{"compound": "BaTa gate electrode on amorphous HfSiO4", "method": "ML-DFT-r2SCAN", "remark": "a learned potential made the glass", "work of separation with slabs frozen at the interface geometry [J m⁻²]": 2.3}
{"compound": "Fe3Ag gate electrode on amorphous ZrO2, with 4.5 O/nm² at the interface", "method": "ML-DFT-r2SCAN", "remark": "a learned potential made the glass", "work of separation with slabs frozen at the interface geometry [J m⁻²]": 2.3}
{"compound": "BaRh gate electrode on amorphous ZrO2, with 2 O/nm² at the interface", "method": "ML-DFT-r2SCAN", "remark": "a learned potential made the glass", "work of separation with slabs frozen at the interface geometry [J m⁻²]": 2.6}
{"compound": "IrMg gate electrode on amorphous ZrO2, with 4.5 O/nm² at the interface", "method": "ML-DFT-r2SCAN", "remark": "a learned potential made the glass", "work of separation with slabs frozen at the interface geometry [J m⁻²]": 3.9}
{"compound": "ZnRu gate electrode on amorphous Al2O3", "method": "ML-DFT-r2SCAN", "remark": "a learned potential made the glass", "work of separation with slabs frozen at the interface geometry [J m⁻²]": 1.0}
{"compound": "crystalline RhTaN2 gate electrode on amorphous Al2O3", "method": "ML-DFT-r2SCAN", "remark": "a learned potential made the glass", "work of separation with slabs frozen at the interface geometry [J m⁻²]": 1.4}
{"compound": "crystalline Mo3Zn on amorphous SiO2", "method": "ML-DFT-r2SCAN", "remark": "a learned potential made the glass", "work of separation with slabs frozen at the interface geometry [J m⁻²]": 1.3}
{"compound": "Ta3In gate electrode on amorphous ZrO2", "method": "ML-DFT-r2SCAN", "remark": "a learned potential made the glass", "work of separation with slabs frozen at the interface geometry [J m⁻²]": 1.6}
{"compound": "CaMg gate electrode on amorphous Al2O3", "method": "ML-DFT-r2SCAN", "remark": "a learned potential made the glass", "work of separation with slabs frozen at the interface geometry [J m⁻²]": 2.4}
{"compound": "La3Ni gate electrode on amorphous HfO2", "method": "ML-DFT-r2SCAN", "remark": "a learned potential made the glass", "work of separation with slabs frozen at the interface geometry [J m⁻²]": 3.1}
{"compound": "TaBi gate electrode on amorphous HfO2", "method": "ML-DFT-r2SCAN", "remark": "a learned potential made the glass", "work of separation with slabs frozen at the interface geometry [J m⁻²]": 0.3}
{"compound": "Ir3Sc gate electrode on amorphous Al2O3, with 7 O/nm² at the interface", "method": "ML-DFT-r2SCAN", "remark": "a learned potential made the glass", "work of separation with slabs frozen at the interface geometry [J m⁻²]": 3.0}
{"compound": "OsRe gate electrode on amorphous HfSiO4, with 2 O/nm² at the interface", "method": "ML-DFT-r2SCAN", "remark": "a learned potential made the glass", "work of separation with slabs frozen at the interface geometry [J m⁻²]": 1.2}
{"compound": "crystalline Mo3Be on amorphous HfSiO4", "method": "ML-DFT-r2SCAN", "remark": "a learned potential made the glass", "work of separation with slabs frozen at the interface geometry [J m⁻²]": 1.8}
{"compound": "OsIr gate electrode on amorphous HfO2", "method": "ML-DFT-r2SCAN", "remark": "a learned potential made the glass", "work of separation with slabs frozen at the interface geometry [J m⁻²]": 2.1}
{"compound": "largely disordered La3Cu gate electrode on amorphous Al2O3", "method": "ML-DFT-r2SCAN", "remark": "a learned potential made the glass", "work of separation with slabs frozen at the interface geometry [J m⁻²]": 3.8}